Approximate values from a learned model for known or invented materials

amorphous Cr37La36Zr16Hf11 oxide / ML-r²SCAN+rVV10 (remark: a learned potential made the glass) / mass density ρm: 5.89 g/cc
amorphous Sn61Al26Ga13 oxide / ML-r²SCAN+rVV10 (remark: a learned potential made the glass) / mass density ρm: 5.79 g/cc
nickel-hafnium-niobium amorphous alloy (67 at.% Ni, 18 at.% Hf and 15 at.% Nb) / ML-r²SCAN (remark: a learned potential made the glass) / mass density ρm: 10.57 g/cc
amorphous hafnium-manganese-boron (7 at.% Hf, 2 at.% Mn and 91 at.% B) / ML-r²SCAN (remark: a learned potential made the glass) / mass density ρm: 6.11 g/cc
amorphous indium-silver-germanium-sulfur (38 at.% In, 20 at.% Ag, 23 at.% Ge and 19 at.% S) / ML-r²SCAN+rVV10 (remark: a learned potential made the glass) / mass density ρm: 6.33 g/cc
a-La-In-Sn-O (cation ratio La:In:Sn = 42:29:29) / ML-r²SCAN+rVV10 (remark: a learned potential made the glass) / mass density ρm: 6.46 g/cc
amorphous Mg-doped TiO2 (9 cation % Mg) / ML-r²SCAN+rVV10 (remark: a learned potential made the glass) / mass density ρm: 3.88 g/cc
a-Zr-Sn-Zn-O (cation ratio Zr:Sn:Zn = 55:34:11) / ML-r²SCAN+rVV10 (remark: a learned potential made the glass) / mass density ρm: 5.87 g/cc
a-(Al0.84La0.16)2O3 / ML-r²SCAN+rVV10 (remark: a learned potential made the glass) / mass density ρm: 3.83 g/cc
amorphous Ge11Ga75S14 / ML-r²SCAN+rVV10 (remark: a learned potential made the glass) / mass density ρm: 5.12 g/cc
a-Si-Ti-Zn-O (cation ratio Si:Ti:Zn = 57:32:11) / ML-r²SCAN+rVV10 (remark: a learned potential made the glass) / mass density ρm: 2.87 g/cc
a-Hf-Al-Ta-O (cation ratio Hf:Al:Ta = 67:21:12) / ML-r²SCAN+rVV10 (remark: a learned potential made the glass) / mass density ρm: 8.34 g/cc
a-Hf-Al-Si-La-O (cation ratio Hf:Al:Si:La = 47:42:7:4) / ML-r²SCAN+rVV10 (remark: a learned potential made the glass) / mass density ρm: 6.62 g/cc
amorphous Al-doped GeO2 (24 cation % Al) / ML-r²SCAN+rVV10 (remark: a learned potential made the glass) / mass density ρm: 3.62 g/cc
lead-indium amorphous alloy (87 at.% Pb and 13 at.% In) / ML-r²SCAN+rVV10 (remark: a learned potential made the glass) / mass density ρm: 7.79 g/cc
a-Ge-Ga-O (cation ratio Ge:Ga = 59:41) / ML-r²SCAN+rVV10 (remark: a learned potential made the glass) / mass density ρm: 4.37 g/cc
amorphous P45Ga13Se22Te20 / ML-r²SCAN+rVV10 (remark: a learned potential made the glass) / mass density ρm: 4.17 g/cc
a-Si38.6Al1.2O22.9N37.4 / ML-r²SCAN+rVV10 (remark: a learned potential made the glass) / mass density ρm: 2.84 g/cc
amorphous Zn65Al17Li11Ba7 oxide / ML-r²SCAN+rVV10 (remark: a learned potential made the glass) / mass density ρm: 4.80 g/cc
nickel-iron-phosphorus amorphous alloy (48 at.% Ni, 32 at.% Fe and 20 at.% P) / ML-r²SCAN (remark: a learned potential made the glass) / mass density ρm: 7.70 g/cc
amorphous titanium-tellurium-selenium (35 at.% Ti, 20 at.% Te and 45 at.% Se) / ML-r²SCAN+rVV10 (remark: a learned potential made the glass) / mass density ρm: 4.74 g/cc
zirconium-titanium-magnesium-molybdenum amorphous alloy (30 at.% Zr, 29 at.% Ti, 26 at.% Mg and 15 at.% Mo) / ML-r²SCAN (remark: a learned potential made the glass) / mass density ρm: 5.14 g/cc
amorphous aluminum-antimony-phosphorus-selenium (14 at.% Al, 28 at.% Sb, 45 at.% P and 13 at.% Se) / ML-r²SCAN+rVV10 (remark: a learned potential made the glass) / mass density ρm: 4.24 g/cc
amorphous tin-germanium-tellurium (33 at.% Sn, 27 at.% Ge and 40 at.% Te) / ML-r²SCAN+rVV10 (remark: a learned potential made the glass) / mass density ρm: 5.84 g/cc